Output of a DFT surrogate for known or invented materials (not calculations):

When GaAs/AlSb on InP0.9375Sb0.0625(110) is calculated with ML-HSE06+SOC (remark: this method failed a lab check), the electron barrier from the first layer into the second is 0.79 eV. We ran ML-r2SCAN+rVV10 on KI(100) on a GaP(110) substrate (remark: this method failed a lab check) and found that its work of separation is 0.19 J/m². When NaYIrO₄ in Pnma is calculated with ML-r2SCAN, the electronic permittivity is 7.52. When ZrSiO₄(110) on top of InP(100), fit 2 is calculated with ML-r2SCAN+rVV10 with HSE06 band edges, the valence offset (film less substrate) is -4.16 eV. When interstitial Te in Rb2Te in Fm-3m is calculated with ML-r2SCAN+rVV10 with HSE06 band edges (remark: further charges may be stable), the transition level above valence band (0/-1) is 2.07 eV. When C₆H₁₅ClN₂S in P-1 is calculated with ML-r2SCAN+rVV10, the hole mass is 11.6 m_e. When largely disordered AuTl on amorphous HfO2 is calculated with ML-r2SCAN (remark: a learned potential made the glass; this method failed a lab check), the effective work function is 4.19 eV. We ran ML-r2SCAN on a ZrPt/a-Al₂O₃ gate stack (remark: a learned potential made the glass; this method failed a lab check) and found that its effective work function is 3.88 eV. We ran ML-r2SCAN on Pr2Nd6Te3SeO8 in Cm and found that its mean electron effective mass is 1.00 m_e. When (ZrO₂)₀.₄₃(SiO₂)₀.₃₃(TiO₂)₀.₂₄ glass is calculated with ML-r2SCAN with HSE06's shift (remark: a learned potential made the glass; this method failed a lab check), the estimated Tauc gap is 4.49 eV. We ran ML-r2SCAN and r2SCAN+rVV10 on BeCdGe₂P₄ in I-4 and found that its static dielectric constant is 12.1. When the Hf_Zr–Zr_Hf double antisite in ordered Hf₀.₅Zr₀.₅N in I4₁/amd (charge: 0) is calculated with ML-r2SCAN, the energy to exchange two nearby atoms is -0.14 eV.